Sb(0001) on top of AlN(10−10)
functional: ML-r2SCAN+rVV10 with HSE06 band edges
n-type Schottky barrier height: 3.17 eV

Ir(001) on top of BaF2(110)
functional: ML-r2SCAN+rVV10 with HSE06 band edges
n-type Schottky barrier height: 4.33 eV

Ta(110) on top of La-terminated La2SiO5(010)
functional: ML-r2SCAN+rVV10 with HSE06 band edges
n-type Schottky barrier height: 1.79 eV

Pt3Sn(111) on top of SnO2(101)
functional: ML-r2SCAN+rVV10 with HSE06 band edges
n-type Schottky barrier height: 0.33 eV

In(101) on top of TiO2-terminated SrTiO3(001)
functional: ML-r2SCAN+rVV10 with HSE06 band edges
n-type Schottky barrier height: 0.10 eV

Ta(110) on top of SrO(001)
functional: ML-r2SCAN+rVV10 with HSE06 band edges
n-type Schottky barrier height: 0.60 eV

Co(0001) on top of CaF2(111)
functional: ML-r2SCAN+rVV10 with HSE06 band edges
n-type Schottky barrier height: 3.79 eV

Pt(001) on top of La-terminated La2SiO5(010)
functional: ML-r2SCAN+rVV10 with HSE06 band edges
n-type Schottky barrier height: 3.33 eV

Ba(110) on top of TiO2-terminated SrTiO3(001)
functional: ML-r2SCAN+rVV10 with HSE06 band edges
n-type Schottky barrier height: -0.17 eV

Cu(001) on top of anatase-type TiO2(001)
functional: ML-r2SCAN+rVV10 with HSE06 band edges
n-type Schottky barrier height: 0.16 eV

Cu(001) on Ta3N5(011) (pseudobrookite structure)
functional: ML-r2SCAN+rVV10 with HSE06 band edges
n-type Schottky barrier height: 0.12 eV

Cu(001) on top of CaO(110)
functional: ML-r2SCAN+rVV10 with HSE06 band edges
n-type Schottky barrier height: 2.16 eV

La(111) on Hf-ended SrHfO3(010) (orthorhombic perovskite structure)
functional: ML-r2SCAN+rVV10 with HSE06 band edges
n-type Schottky barrier height: 1.09 eV

Cu(111) on Ga2O3(010) (β-gallia structure)
functional: ML-r2SCAN+rVV10 with HSE06 band edges
n-type Schottky barrier height: 1.35 eV

Nb(110) on top of Zr-terminated SrZrO3(010)
functional: ML-r2SCAN+rVV10 with HSE06 band edges
n-type Schottky barrier height: 1.31 eV

Ni(001) on top of Nb2O5(110)
functional: ML-r2SCAN+rVV10 with HSE06 band edges
n-type Schottky barrier height: 0.97 eV

Fe(110) on top of Sr-terminated SrHfO3(010)
functional: ML-r2SCAN+rVV10 with HSE06 band edges
n-type Schottky barrier height: 1.94 eV

Ta(110) on top of K-terminated KMgF3(001)
functional: ML-r2SCAN+rVV10 with HSE06 band edges
n-type Schottky barrier height: 2.92 eV

Bi(0001) on top of Na2O(111)
functional: ML-r2SCAN+rVV10 with HSE06 band edges
n-type Schottky barrier height: 2.54 eV

Co(0001) on top of Ta2O5(100)
functional: ML-r2SCAN+rVV10 with HSE06 band edges
n-type Schottky barrier height: 0.98 eV

Co(0001) on top of zinc blende-type BN(110)
functional: ML-r2SCAN+rVV10 with HSE06 band edges
n-type Schottky barrier height: 3.02 eV

Al3Sc(111) on top of CaTiO3(001)
functional: ML-r2SCAN+rVV10 with HSE06 band edges
n-type Schottky barrier height: 0.01 eV

In(101) on top of BaO-terminated BaSnO3(001)
functional: ML-r2SCAN+rVV10 with HSE06 band edges
n-type Schottky barrier height: -0.46 eV

Na(110) on top of anatase-type TiO2(101)
functional: ML-r2SCAN+rVV10 with HSE06 band edges
n-type Schottky barrier height: -0.08 eV

Ta(110) on top of BaO-terminated BaTiO3(001)
functional: ML-r2SCAN+rVV10 with HSE06 band edges
n-type Schottky barrier height: -0.15 eV

Mo(110) on Sb2O3(100) (valentinite structure)
functional: ML-r2SCAN+rVV10 with HSE06 band edges
n-type Schottky barrier height: 1.11 eV

TiAl(101) on top of Ta2O5(111)
functional: ML-r2SCAN+rVV10 with HSE06 band edges
n-type Schottky barrier height: 0.59 eV

Ag(001) on top of LiYF4(101)
functional: ML-r2SCAN+rVV10 with HSE06 band edges
n-type Schottky barrier height: 3.92 eV

Ru(0001) on top of SnO2(100)
functional: ML-r2SCAN+rVV10 with HSE06 band edges
n-type Schottky barrier height: 0.06 eV

Ru(0001) on top of NaTaO3(001)
functional: ML-r2SCAN+rVV10 with HSE06 band edges
n-type Schottky barrier height: 0.49 eV

NiAl(110) on Nb2O5(100) (B-type pentoxide structure)
functional: ML-r2SCAN+rVV10 with HSE06 band edges
n-type Schottky barrier height: 0.36 eV

TiN(001) on top of LaInO3(100)
functional: ML-r2SCAN+rVV10 with HSE06 band edges
n-type Schottky barrier height: 0.78 eV